1. non-crystalline Al0.5Si0.29La0.21O1.077N0.378: ML-r2SCAN+rVV10 (remark: a learned potential made the glass) E-modulus 122 GPa
2. Gd3Fe3O2F14 (Cm): ML-r2SCAN+U+rVV10 estimated band gap 3.0 eV